Estimated by a model fitted to DFT

Within surrogate r²SCAN+rVV10, a film of RhSi(100) on CdZnTe2(100) [zincblende (110)] (remark: this method failed a lab check: work of separation) is found to have a work of separation W_sep of 0.9 J/m².

a film of Ti3AlC2(0001) on Cu3NbS4(110) was studied in surrogate r²SCAN+rVV10 (remark: this method failed a lab check: work of separation), where its work of separation W_sep equals 2.5 J/m².

a film of Pd(111) on TiSi2(111) [Fddd] was studied in surrogate r²SCAN+rVV10, where its work of separation W_sep equals 4 J/m².

a film of hexagonal Co(10-11) on LuIr2(111) was studied in surrogate r²SCAN+rVV10, where its work of separation W_sep equals 4.1 J/m².

a film of YNbO4(22-1) on SrMg2As2(0001) was studied in surrogate r²SCAN+rVV10, where its work of separation W_sep equals 1 J/m².

Within surrogate r²SCAN+rVV10, a film of NbTe2(20-1) on LaMg2(111) is found to have a work of separation W_sep of 1.6 J/m².

Within surrogate r²SCAN+rVV10, Im-3m V(100) on I4/mcm Hf2Ge(101) is found to have a work of separation W_sep of 3.6 J/m².

Within surrogate r²SCAN+rVV10, a film of SrO2(001) on FeSi(100) is found to have a work of separation W_sep of 3 J/m².

Within surrogate r²SCAN+rVV10, a film of VB2(10-12) on In(001) is found to have a work of separation W_sep of 2.5 J/m².

a film of AuZn(110) on Nb(110) was studied in surrogate r²SCAN+rVV10, where its work of separation W_sep equals 3.5 J/m².

a film of K2SO4(001) on Gd3GaO6(110) was studied in surrogate r²SCAN+rVV10, where its work of separation W_sep equals 1.2 J/m².

a film of Ni5Ge3(100) on ThNiSn(100) was studied in surrogate r²SCAN+rVV10 (remark: this method failed a lab check: work of separation), where its work of separation W_sep equals 3 J/m².